Estimated by a model fitted to DFT

Within surrogate HSE, the O vacancy next to interstitial Cr in ferroelectric orthorhombic hafnium dioxide (remark: shallow levels aren't counted) is found to have a (4+/5+) thermodynamic transition level above the valence band edge of 1.59 eV.